Estimated by a model fitted to DFT

## Ga2Te5(101)/YOF(0001) stack
ML-r²SCAN+rVV10 results
work of separation: 0.22 J/m²

## Pnma Pd3B(001) on Fm-3m ZrB12(100)
ML-r²SCAN+rVV10 results
work of separation: 3.27 J/m²

## P-3m1 TiTe2(0001) on P-3m1 BaMg2Bi2(0001)
ML-r²SCAN+rVV10 results
remark: this method failed a lab check: work of separation
work of separation: 0.44 J/m²

## TaO2(100)/LiF(100) stack
ML-r²SCAN+rVV10 results
remark: this method failed a lab check: work of separation
work of separation: 0.27 J/m²

## Sr(001)/Al2O3(0001) (corundum structure) interface
ML-r²SCAN+rVV10 results
remark: this method failed a lab check: a work of adhesion's change between two substrates
work of separation: 1.66 J/m²

## Sm2O2Te(101)/MgAl2Se4(0001) stack
ML-r²SCAN+rVV10 results
work of separation: 0.37 J/m²

## Ag(100)/PtSi(011) stack
ML-r²SCAN+rVV10 results
work of separation: 2.12 J/m²

## CaO(100)/Ba4Sb2O(001) stack
ML-r²SCAN+rVV10 results
work of separation: 0.49 J/m²

## hexagonal C(0001)/NbAs(001) stack
ML-r²SCAN+rVV10 results
work of separation: 1.41 J/m²

## P63/mmc Ru(10-10) on Pmmn CuTe(001)
ML-r²SCAN+rVV10 results
work of separation: 2.01 J/m²

## Al(110)/TaP(001) stack
ML-r²SCAN+rVV10 results
work of separation: 3.57 J/m²

## ScAl3(100)/Cs2PtCl6(110) stack
ML-r²SCAN+rVV10 results
remark: this method failed a lab check: work of separation
work of separation: 1.07 J/m²

## Fd-3m MgRh2O4(111) on I-42d MgSiAs2(100)
ML-r²SCAN+rVV10 results
work of separation: 2.89 J/m²

## Hf5Si3(0001)/RuGa2(001) stack
ML-r²SCAN+rVV10 results
remark: this method failed a lab check: work of separation
work of separation: 3.44 J/m²

## HfB12(100)/Ni2Si(100) stack
ML-r²SCAN+rVV10 results
work of separation: 4.23 J/m²

## Ti2Se(010)/ThIr5(10-10) stack
ML-r²SCAN+rVV10 results
work of separation: 4.27 J/m²